# Neural-network predictions for materials that may not exist (not simulated directly)

ML-DFT (r2SCAN) predicts that the (110) surface of Ba2La3Rh2 (Cmmm) has a WF of 2.4 eV.